A fitted model's guesses for possibly hypothetical materials.

CaO₈V₂Zr (P3̄, No. 147) | ML-r²SCAN+U | hole effective mass mh* in the (001) plane: 3.7 m_e
Br₉Cd₂K₃Sr (P3̄m1, No. 164) | ML-r²SCAN+rVV10 | hole effective mass mh* in the (001) plane: 1.56 m_e
Ag3LiS2 (I41/amd) | ML-DFT-r2SCAN | hole effective mass mh* in the (001) plane: 0.66 m_e
Hf₂O₅Se₂Y₂ (I4/mmm, No. 139) | ML-DFT-r2SCAN | hole effective mass mh* in the (001) plane: 0.43 m_e
Ba₆Br₂FN₃ (P3̄m1, No. 164) | ML-r²SCAN+rVV10 | hole effective mass mh* in the (001) plane: 2.22 m_e
Tl2Ge(SeO3)2 (R-3m) | ML-DFT-r2SCAN | hole effective mass mh* in the (001) plane: 2.24 m_e
CsDyS₂ (R3̄m, No. 166) | ML-r²SCAN+rVV10 | hole effective mass mh* in the (001) plane: 0.67 m_e
K₂O₁₂W₃Zr (R3̄m, No. 166) | ML-DFT-r2SCAN | hole effective mass mh* in the (001) plane: 3.8 m_e
Cl₅Cs₂HfI (I4mm, No. 107) | ML-r²SCAN+rVV10 | hole effective mass mh* in the (001) plane: 1.99 m_e
ZnSn3O4 (P-62c) | ML-DFT-r2SCAN | hole effective mass mh* in the (001) plane: 1.57 m_e
Ca₉O₃₆Pb₈Ra₃Th₄ (P3̄m1, No. 164) | ML-DFT-r2SCAN | hole effective mass mh* in the (001) plane: 3.01 m_e
SbSrTe₃ (R3, No. 146) | ML-DFT-r2SCAN | hole effective mass mh* in the (001) plane: 1.32 m_e
As₂Fr₂Se₂Te₃ (P4mm, No. 99) | ML-r²SCAN+rVV10 | hole effective mass mh* in the (001) plane: 0.52 m_e
Ag₂Cs₄HfNi₂S₈Ti (P4₂/mcm, No. 132) | ML-r²SCAN+rVV10 | hole effective mass mh* in the (001) plane: 7.4 m_e
Bi₂HoIO₄ (P4/mmm, No. 123) | ML-DFT-r2SCAN | hole effective mass mh* in the (001) plane: 0.53 m_e
Ca₅OS₄ (I4, No. 79) | ML-r²SCAN+rVV10 | hole effective mass mh* in the (001) plane: 1.13 m_e
H3Ba2NiF9 (P-3m1) | ML-r²SCAN+U | hole effective mass mh* in the (001) plane: 11.6 m_e
AuO₄V (I4̄, No. 82) | ML-DFT-r2SCAN | hole effective mass mh* in the (001) plane: 2.84 m_e
Ag₂Cl₆CsY (R3, No. 146) | ML-r²SCAN+rVV10 | hole effective mass mh* in the (001) plane: 2.14 m_e
AuFrS₂ (P4/mbm, No. 127) | ML-r²SCAN+rVV10 | hole effective mass mh* in the (001) plane: 2.30 m_e
Cu₂NaSe₄Ta (P4̄2m, No. 111) | ML-r²SCAN+rVV10 | hole effective mass mh* in the (001) plane: 1.00 m_e
BiOI (P4/nmm) | ML-r²SCAN+rVV10 | hole effective mass mh* in the (001) plane: 0.58 m_e
Rb7Te2SeF22 (R-3m) | ML-DFT-r2SCAN | hole effective mass mh* in the (001) plane: 24.3 m_e
CsBiSe4 (P4/nbm) | ML-r²SCAN+rVV10 | hole effective mass mh* in the (001) plane: 0.78 m_e
Br₆K₂Pu (R3̄, No. 148) | ML-r²SCAN+rVV10 | hole effective mass mh* in the (001) plane: 4.7 m_e
RaAg2S2 (I41/amd) | ML-r²SCAN+rVV10 | hole effective mass mh* in the (001) plane: 0.96 m_e
F₅P (I4/m, No. 87) | ML-r²SCAN+rVV10 | hole effective mass mh* in the (001) plane: 16.0 m_e
Br₅CdCs₃ (I4/mcm, No. 140) | ML-r²SCAN+rVV10 | hole effective mass mh* in the (001) plane: 3.2 m_e
Er₂Mg₉O₁₄SZn₃ (P3̄m1, No. 164) | ML-DFT-r2SCAN | hole effective mass mh* in the (001) plane: 1.20 m_e
Cu₃Ga₂SbSe₆ (I4̄2m, No. 121) | ML-r²SCAN+rVV10 | hole effective mass mh* in the (001) plane: 0.64 m_e
La₂O₅Te₂Zr₂ (I4/mmm, No. 139) | ML-r²SCAN+rVV10 | hole effective mass mh* in the (001) plane: 0.36 m_e
F₅MoZn (I4̄, No. 82) | ML-r²SCAN+U | hole effective mass mh* in the (001) plane: 10.6 m_e